{"formula": "LaCuAl5", "sg": "P4/mmm", "xc": "ML-PBEsol", "G [GPa]": 51}
{"formula": "ordered Mg0.4Zn0.6F2", "sg": "Amm2, orthorhombic", "case": "O(F) defect", "xc": "ML-HSE06", "remark": "further charges may be stable", "transition level ε(+1/0) measured from the VBM [eV]": 0.50}
{"formula": "ferroelectric orthorhombic ZrO2(100) grown on tetragonal LaCuOSe(100)", "xc": "ML-r2SCAN+rVV10 with HSE06 band edges", "VBO (ZrO2 − LaCuOSe) [eV]": -3.26}
{"formula": "wurtz-kesterite Ag2CdSnS4", "case": "vanadium on the tin site", "xc": "ML-r2SCAN+rVV10 with HSE06 band edges", "remark": "further charges may be stable", "transition level ε(+1/0) measured from the VBM [eV]": 0.59}
{"formula": "TmS2", "sg": "P4/nmm", "case": "Tm and S on each other's sites, charge: 0", "xc": "ML-r2SCAN+rVV10", "energy cost of swapping two nearby atoms [eV]": 5.38}
{"formula": "Co3Be4Si2", "sg": "R3m, rhombohedral", "xc": "ML-PBEsol", "G [GPa]": 109}
{"formula": "hexagonal ZnO(0001)B grown on orthorhombic SrHfO3(010), fit 4", "xc": "ML-r2SCAN+rVV10", "remark": "this method failed a lab check", "work of separation per unit area [J m-2]": 2.35}
{"formula": "LaSi3N4", "sg": "P6_3/mmc, hexagonal", "xc": "ML-r2SCAN, quasi-harmonic to first order", "r²SCAN orientation-averaged coefficient of linear thermal expansion at 300 K [ppm/°C]": 5.5}
{"formula": "melt-quenched amorphous ZTO (Sn:Zn = 83:17)", "xc": "ML-r2SCAN+rVV10", "remark": "a learned potential made the glass", "modulus of elasticity in tension [GPa]": 125}
{"formula": "TiN(001)/LiCl(110) stack", "xc": "ML-r2SCAN+rVV10", "remark": "this method failed a lab check", "interface separation energy [J m-2]": 0.47}
{"formula": "Ba2CaAu4Ga3", "sg": "P-4m2, tetragonal", "xc": "ML-r2SCAN", "incompressibility [GPa]": 58}
{"formula": "ScB3S6", "sg": "P31c, trigonal", "xc": "ML-r2SCAN+rVV10", "CBM effective mass [m_e]": 1.11}